LiBiSe2 (100) surface (Fd-3m) / an ML model of the study of adsorption in HSE06+D4 (starting from r²SCAN's structures) / O adsorption energy (HSE06+D4) 1.94 eV
Ca2RhGe2 (100) surface (P4/mbm) / ML-r²SCAN / adsorption energy of OOH calculated with the r²SCAN functional 1.48 eV
CaBi2Te4 (R-3m), (01-18) surface / ML-RPBE / DFT (RPBE) adsorption energy for H* 0.82 eV
W5N4 (310) surface (I4/m) / an ML model of the study of adsorption in HSE06 (starting from r²SCAN's structures) / energy of hydrogen adsorption with the Heyd–Scuseria–Ernzerhof (HSE06) functional -0.73 eV
FeHfZrS5 (10-1) surface (P21/m) / an ML model of the study of adsorption in HSE06+D4 (starting from r²SCAN+rVV10's structures) / H adsorption energy (HSE06+D4) 0.36 eV
ThMn4Al8 (001) surface (I4/mmm) / ML-RPBE / adsorption energy of CO calculated with the RPBE functional -1.49 eV
LaTi2 (Fd-3m), (110) surface / an ML model of the study of adsorption in HSE06+D4 (starting from r²SCAN+rVV10's structures) / ΔE_ads(H2O) at the HSE06-D4 level -0.96 eV
Cu3Ir3Te8 (0001) surface (R-3m) / ML-RPBE / DFT (RPBE) adsorption energy for H* -0.07 eV
Ge24Ca5 (100) surface (I-43m) / ML-RPBE / adsorption energy of CH3 calculated with the RPBE functional 0.43 eV
ScSbSe3 (001) surface (Pnma) / ML-RPBE / DFT (RPBE) adsorption energy for H* 1.25 eV
NiCuO3 (110) surface (Cmcm) / ML-r²SCAN / adsorption energy of OH calculated with the r²SCAN functional 0.95 eV
Na2PtCuSi2 (100) surface (P21/c) / an ML model of the study of adsorption in HSE06+D4 (starting from r²SCAN's structures) / O adsorption energy (HSE06+D4) -0.78 eV
CaAu2 (111) surface (Fd-3m) / ML-RPBE / DFT (RPBE) adsorption energy for H* -0.10 eV
GaSc17O36 (100) surface (I-4m2) / ML-RPBE / DFT (RPBE) adsorption energy for O* 2.07 eV
BaMgCu2 (0001) surface (P63/mmc) / ML-RPBE / DFT (RPBE) adsorption energy for H* -0.48 eV
CrTi2Te4 (001) surface (C2/m) / an ML model of the study of adsorption in HSE06+D4 (starting from r²SCAN's structures) / H adsorption energy (HSE06+D4) 0.35 eV
FeVO4 (I41/amd), (100) surface / an ML model of the study of adsorption in HSE06 (starting from r²SCAN's structures) / energy of hydrogen adsorption with the Heyd–Scuseria–Ernzerhof (HSE06) functional -0.74 eV
Al4AsP3 (104) surface (Amm2) / ML-r²SCAN / F adsorption energy (r2SCAN) -0.85 eV
La2GeTi2 (111) surface (Cmce) / an ML model of the study of adsorption in HSE06 (starting from r²SCAN's structures) / energy of oxygen adsorption with the Heyd–Scuseria–Ernzerhof (HSE06) functional -3.38 eV
LaIr5 (P6/mmm), (10-11) surface / ML-RPBE / DFT (RPBE) adsorption energy for Cl* -1.58 eV
Pd4SiCs5Se2 (001) surface (P21) / an ML model of the study of adsorption in HSE06+D4 (starting from r²SCAN's structures) / H adsorption energy (HSE06+D4) -0.24 eV
NbFe2Ga3 (131) surface (Cmmm) / ML-RPBE / DFT (RPBE) adsorption energy for H* -0.34 eV
In3Pd9Co (12-2) surface (P1) / ML-r²SCAN / H adsorption energy (r2SCAN) -0.59 eV
CaHfZn12Si2N2 (P4/mmm), (113) surface / ML-RPBE / DFT (RPBE) adsorption energy for H* -0.30 eV
NbGaO4 (I41/amd), (110) surface / an ML model of the study of adsorption in HSE06+D4 (starting from r²SCAN+rVV10's structures) / ΔE_ads(CO) at the HSE06-D4 level -0.48 eV
WIr3 (10-10) surface (P63/mmc) / an ML model of the study of adsorption in HSE06+D4 (starting from r²SCAN's structures) / H adsorption energy (HSE06+D4) -0.97 eV
Sr2AuO3 (001) surface (C2/m) / ML-RPBE / DFT (RPBE) adsorption energy for H* -0.25 eV
BaNi4Bi5Te7Pt10 (I4/mmm), (114) surface / ML-RPBE / DFT (RPBE) adsorption energy for O* 0.95 eV
Fe3Ni4Pd3 (P4/nmm), (102) surface / ML-r²SCAN / H adsorption energy (r2SCAN) -0.63 eV
Nd6Zr10Cu3N9O2 (110) surface (Im-3) / ML-r²SCAN / adsorption energy of CO calculated with the r²SCAN functional -2.81 eV
Sr7Bi23O40 (100) surface (C2/m) / ML-r²SCAN / H adsorption energy (r2SCAN) -0.44 eV
MgPt2Si (Fm-3m), (110) surface / ML-RPBE / adsorption energy of CH3 calculated with the RPBE functional 0.91 eV